Approximate values from a learned model (not simulated directly).

ML-r2SCAN+rVV10 gives Ba8AuP5 (space group I-4) an estimated E_g (direct) of 1.26 eV.